Estimates from a network trained on simulations (not first-principles results):

amorphous Sb49Ge13Se38 by ML-r2SCAN with HSE06's shift (remark: a learned potential made the glass; this method failed a lab check) → predicted Tauc gap 0.5 eV
TiPt3 on BAs(110) by ML-r2SCAN → interface energy 1.3 J/m²
K₂LaPuO₆ [Fm3̄m], neutral K vacancy (V_K), at the K-rich extreme by ML-r2SCAN+U → formation energy 4.8 eV
GaSiAs [Cmc2₁], Cr replacing As (Cr_As), growth conditions giving the lowest defect formation energy by ML-r2SCAN+rVV10 with HSE06 band edges (remark: further charges may be stable) → formation energy with Fermi level in mid gap 2.2 eV
Y₉Er₃Al₁₂Si₄ [P3̄m1] by ML-HSE06 (remark: 4f levels left out) → predicted band gap 0.0 eV
RbFeO2 [P42/mnm], (20-1) surface, from the bulk band edges by ML-r2SCAN → ionization energy 4.2 eV
monolayer arsenene on Ru(11-20) by ML-r2SCAN+rVV10 with HSE06 band edges (remark: this method failed a lab check) → electron barrier 1.1 eV
Mg₃Zr₃Sc₄N₉ [P3̄1m] by ML-r2SCAN → bulk modulus 191 GPa
CsHgCl₃ [R3m] by ML-HSE06 → electronic permittivity 3.5
amorphous Ga80Si20 oxide by ML-r2SCAN (remark: a learned potential made the glass) → static dielectric constant 9
amorphous Al₀.₆₁Si₀.₂₉Ba₀.₁O₀.₉N₀.₄₆ by ML-r2SCAN+rVV10 (remark: a learned potential made the glass) → Young's modulus 136 GPa
K2C4O2F2·2H2O [P21/c] by ML-r2SCAN+rVV10 → predicted band gap 4.4 eV